Machine-learned estimates follow: all values approximate what the named method would give, and none is a calculation or measurement. Some random noise has been added.

Using estimated HSE06, we find that the pair binding strength (energy by which the neutral pair lies below its separate neutral constituents) for Sn at a site normally held by B adjacent to an interstitial Al atom in BAs (F-43m) is 0.2 eV.
If estimated r2SCAN+rVV10 is used for sinoite-type Si2N2O(110) covered first with F at 2.0 atoms per nm² and then with Tl(0001) (remark: this method failed its lab check), the resulting relaxed separation work (lower of the values for leaving the impurity on the film or on the substrate) is 1.23 J/m2.
Note that the estimated r2SCAN+rVV10 work of separation for Ir(111)/rhombohedral MoB2-type MoB2(01-12) with 10.4 Mn atoms per square nanometre between film and substrate (remark: this method has passed no lab check, and failed one on pairs that react) is about 5.76 J/m2.
For substitutional Bi on the P site next to In substituting for Ga in zinc-blende GaP, the pair binding energy (energy of the isolated neutral defects minus that of the neutral pair) at the estimated HSE06 level of theory is 0.3 eV.
